Surrogate-model predictions

crystal, space group, system, theory, remark, result
SiC, F-43m, "Ti_C–V_C pair [-2], 3C", ML-estimated r2SCAN, -, kinetic barrier to long-range diffusion 4.88 eV
monoclinic Ga2O3, -, complex of Se occupying one O site and one B atom in place of a host Ga atom at nearest-neighbour separation, ML-HSE06, -, stabilization energy of the pair in B_Ga(0) + Se_O(+4) → B_Ga–Se_O(+4) 1.66 eV
wurtzite GaN, -, Na in place of one Ga atom paired with an O_i interstitial, surrogate HSE06, shallow levels aren't counted, 0/-1 ionization level above the VBM 0.91 eV
"hafnon, HfSiO4", -, interstitial K atom in the first coordination shell of Sc on the Hf sublattice, estimated HSE06, shallow levels aren't counted, transition level above valence band (0/-2) 6.6 eV
β-Si3N4, -, vacancy left by a missing Si atom immediately neighbouring the Be_i defect, ML-predicted HSE06, -, binding energy (positive if they attract) (v_Si(-2) + Be_i(+2) → v_Si–Be_i(0)) 5.02 eV
zinc-blende GaP, -, H at an interstitial site next to C substituting for P, estimated HSE06, shallow levels aren't counted, E(0/-2) − E_VBM 2.02 eV
InGaZnO4, P2/m, "cadmium in place of one gallium atom paired with lithium at a zinc site, an ordered alloy", estimated HSE06, shallow levels aren't counted, position of the -1/-2 level above the VBM 1.21 eV
MoS2, -, "interstitially diffusing Cl, q = -1, bulk 2H", ML-r2SCAN, -, kinetic barrier to long-range diffusion 0.92 eV